Neural-network predictions for materials that may not exist (not first-principles results).

## tetragonal Ba3 Lu2 Sr13 Te19 (P4/n), (001) face, from the bulk band edges
ML-DFT (r2SCAN) results
ionization energy: 4.58 eV

## orthorhombic Zr3N4
ML-DFT (r2SCAN) results
electron effective mass: 0.76 electron masses

## Zr2Rh/F-terminated diamond(110) Schottky junction
ML-DFT (r2SCAN) results
interface energy: -3.97 J/m²

## monoclinic Ba2 Np1 O6 Rb2 (C2/m)
ML-DFT (r2SCAN) results
predicted band gap: 2.30 eV

## Dy2V2Sn (P4/mbm), Sn and V on each other's sites, charge: 0
ML-DFT (r2SCAN) results
energy to exchange two nearby atoms: 1.16 eV

## C13H16N4O7 (P-1)
ML-hybrid DFT (HSE06) results
predicted band gap: 3.22 eV

## LiZrMn8InS18 (P4/mmm)
ML-hybrid DFT (HSE06) results
predicted band gap: 0.00 eV

## glassy Si7Te62Se31
ML-r2SCAN+rVV10 results
remark: a learned potential made the glass
density: 5.09 g/cm³

## BaGe6 on GaAs(001)
ML-DFT (r2SCAN) results
interface energy: -0.29 J/m²

## Cu2CdSiSe2S2 (C2), (100) surface
ML-DFT (r2SCAN) results
ionization energy: 5.02 eV

## orthorhombic Co1 Hf1 Si1 (Pnma), neutral hafnium vacancy (V_Hf), hafnium chemical potential at its upper limit
ML-DFT (r2SCAN) results
formation energy: 4.12 eV

## K/InAlAs2(001) Schottky junction
ML-DFT (r2SCAN) results
interface energy: -0.29 J/m²

## glassy 88.3SiO2·8.4B2O3·3.4Al2O3
ML-r2SCAN+rVV10 results
remark: a learned potential made the glass
density: 2.16 g/cm³

## tetragonal Au1 Pd1 Pt1 Zn1 (P4mm)
ML-DFT (r2SCAN) results
shear modulus: 46.8 GPa

## film of Ni(001) on MnP-type PtSi(111)
ML-r2SCAN+rVV10 results
remark: this method failed a lab check
work of separation: 3.73 J/m²

## amorphous C50Si50 at 2.563 g/cm³
ML-r2SCAN+rVV10 results
remark: a learned potential made the glass
Young's modulus: 240 GPa